Crystal & Functional & Interfacial energy [J/m^2] \\
\hline
HfIr3/InGaP2(110) Schottky contact & ML-DFT (r2SCAN) & 0.41 \\
Dy on BeTe(110) & ML-DFT (r2SCAN) & -1.88 \\
RhGe/ZnO(000-1) Schottky contact & ML-DFT (r2SCAN) & 1.51 \\
TiIr/diamond(111) Schottky contact & ML-DFT (r2SCAN) & 2.78 \\
NbO/Si(110) Schottky contact & ML-DFT (r2SCAN) & -0.30 \\
YCu5 on Si(001), with segregated Sn & ML-DFT (r2SCAN) & 0.46 \\
TiRe/Ge(110) Schottky contact & ML-DFT (r2SCAN) & 0.43 \\
Nb5Te4/ZnTe(001) Schottky contact & ML-DFT (r2SCAN) & 0.54 \\
Cr3Si/Ge(110) Schottky contact & ML-DFT (r2SCAN) & 1.94 \\
NiZn on Si(111) & ML-DFT (r2SCAN) & 0.07 \\
ReB2/GaN(10-10) Schottky contact & ML-DFT (r2SCAN) & 3.12 \\
Hf5Si3/Si(110) Schottky contact, with La segregated at the interface & ML-DFT (r2SCAN) & 0.53 \\
WNi4/BAs(001) Schottky contact & ML-DFT (r2SCAN) & 1.06 \\
Cr3Si/GaN(10-10) Schottky contact & ML-DFT (r2SCAN) & 2.59 \\
YB12 on Ge(110) & ML-DFT (r2SCAN) & 1.47 \\
Sr5Si3/SiGe(110) Schottky contact & ML-DFT (r2SCAN) & 0.26 \\
Pd2Ga on ZnS(001) & ML-DFT (r2SCAN) & 1.21 \\
Nb3Ga2/CdTe(110) Schottky contact & ML-DFT (r2SCAN) & 1.18 \\
Pt/c-BN(001) Schottky contact & ML-DFT (r2SCAN) & 3.87 \\
TiIr3 on Si(110) & ML-DFT (r2SCAN) & -0.25 \\
ErGa2/Ga2AsSb(110) Schottky contact & ML-DFT (r2SCAN) & 0.50 \\
ScSe/InAs(110) Schottky contact & ML-DFT (r2SCAN) & 0.06 \\
Pd2Ga on AlN(10-10) & ML-DFT (r2SCAN) & 2.26 \\
Rh3Se8/β-Ga2O3(100) Schottky contact & ML-DFT (r2SCAN) & 1.46 \\
RuZn3/GaN(10-10) Schottky contact & ML-DFT (r2SCAN) & 1.57 \\
TiCr2/F-terminated diamond(110) Schottky contact & ML-DFT (r2SCAN) & -3.23 \\
NbGa3/c-BN(110) Schottky contact & ML-DFT (r2SCAN) & 3.74 \\
LaTe on CdSe(000-1) & ML-DFT (r2SCAN) & -0.90 \\
LaH2/GaAs(110) Schottky contact & ML-DFT (r2SCAN) & -0.62 \\
La3In on AlGaN2(10-10) & ML-DFT (r2SCAN) & -0.55 \\
Ru2Si on InAlP2(001) & ML-DFT (r2SCAN) & 0.73 \\
PdSi/4H-SiC(0001) Schottky contact & ML-DFT (r2SCAN) & 1.61 \\